crystal, symmetry, theory, energy separation ΔE to the next valence band [eV]
silver bismuth tin sulfide (AgBiSnS3), "P2_1/m, monoclinic", ML-r2SCAN+rVV10, 0.132